According to ML-r²SCAN, Mn<sub>2</sub>Al<sub>3</sub>Si (Pmm2, #25) has a product of electrical resistivity ρ and carrier mean free path λ of 26.2 ×10⁻¹⁶ Ω m².

At the ML-r²SCAN level, Ga<sub>15</sub>Al (P-6m2, #187) shows a product of electrical resistivity ρ and carrier mean free path λ of 7.2 ×10⁻¹⁶ Ω m².

At the ML-r²SCAN level, La3TiBi2 (P4/mmm) shows a product of electrical resistivity ρ and carrier mean free path λ of 41.7 ×10⁻¹⁶ Ω m².

According to ML-r²SCAN, Ni<sub>9</sub>Al<sub>2</sub>Ge (P4/mmm, #123) has a product of electrical resistivity ρ and carrier mean free path λ of 16.9 ×10⁻¹⁶ Ω m².

At the ML-r²SCAN level, LiTaIr<sub>3</sub> (R-3m, #166) shows a product of electrical resistivity ρ and carrier mean free path λ of 13.5 ×10⁻¹⁶ Ω m².

According to ML-r²SCAN, Nd<sub>2</sub>PtS<sub>3</sub> (P6/mmm, #191) has a product of electrical resistivity ρ and carrier mean free path λ of 80 ×10⁻¹⁶ Ω m².

At the ML-r2SCAN+rVV10 level, SrLaMnSe<sub>4</sub> (Cmcm, #63) shows a product of electrical resistivity ρ and carrier mean free path λ of 81 ×10⁻¹⁶ Ω m².

At the ML-r²SCAN level, Ba4CaPd2 (Ima2) shows a product of electrical resistivity ρ and carrier mean free path λ of 56.8 ×10⁻¹⁶ Ω m².

According to ML-r²SCAN, Sc<sub>6</sub>ZnAg<sub>8</sub>Sn<sub>3</sub> (I-4c2, #120) has a product of electrical resistivity ρ and carrier mean free path λ of 27.3 ×10⁻¹⁶ Ω m².

According to ML-r²SCAN, Ba<sub>2</sub>AcRhO<sub>6</sub> (C2/m, #12) has a product of electrical resistivity ρ and carrier mean free path λ of 72 ×10⁻¹⁶ Ω m².

According to ML-r²SCAN, LaSrSi (P2<sub>1</sub>3, #198) has a product of electrical resistivity ρ and carrier mean free path λ of 81 ×10⁻¹⁶ Ω m².

At the ML-r²SCAN level, Sr<sub>2</sub>GeIr<sub>3</sub>Sn<sub>4</sub> (P-6m2, #187) shows a product of electrical resistivity ρ and carrier mean free path λ of 17.3 ×10⁻¹⁶ Ω m².